Compound; Symmetry; Method; Interband ε2 (0.75 eV)
TiRu8Ge3Si4; Pm-3m, no. 221; ML-DFT (r2SCAN); 15.0